Estimates, from a fitted model

Each compound, then its ML-estimated volume per atom [Å^3]
Gd4Ga2O9: 14.4
Pr12C6F17: 15.8
Zn6CrFe6BrO16: 11.5
CsKSnF6: 18.0
NaBaFeF6: 14.8
Sr2Mg5Si8O22F2: 11.7
Cs3Lu2Al3Se6O27: 15.7
Zn11InSb9: 25
Hg2FeC4Cl2O4: 20
Cs2Al4CdAs2O13: 15.3
WC16Br4N2: 19.6
Mn3Al0.7Ga0.3: 13.5
La3WCl3O5.9Br0.1: 16.2
In5Cu3: 19.3
ScCuHg2: 18.5
H6PdLa4Br2N2: 16.8
RbMn6P7O24: 12.4
EuH3I2O8: 12.7
Cs2YBi3Te2S5: 31
Na3Fe2IO6: 13.1
SrYb2CuO5: 12.6
Nd2Zn6Si3: 18.1
NReSi: 11.3
CaMg3P3O12: 11.3
TbFe10V2: 13.2
BaFeO2(NO3): 13.7
orthorhombic ScNC8O8 (Pbcn): 14.5
Br2C12CdH8N4Se2: 13.9
Ho1.9Er0.1CuB4O10: 9.5
Cu5Pb2O6: 13.6
SrGa: 31
La5Er2Pb4: 32